Calculated results with some random noise added

| Crystal | Symmetry | System | Method | Remark | Result |
|---|---|---|---|---|---|
| monoclinic HfO2 | - | substitutional zirconium on the hafnium sublattice beside a calcium atom occupying a hafnium site | approximate HSE06 | - | complex binding energy, Ca_Hf(-2) + Zr_Hf(0) → Ca_Hf–Zr_Hf(-2) 0.26 eV |
| monoclinic ZrO2 | - | Ca on Zr's site next to Cl on O's site | approximate HSE06 | - | energy of the -1/-2 transition above the valence band top 5.63 eV |
| 3C-SiC | - | V_Si-H_i complex | approximate HSE06 | v_Si–H_i can rearrange into a lower defect | thermodynamic charge transition level (0/-1) from the valence band 1.35 eV |
| wurtzite GaN | P63mc | substitutional arsenic on the nitrogen sublattice paired with substitutional oxygen on the nitrogen sublattice | approximate HSE06 | - | neutral-state association energy 0.45 eV |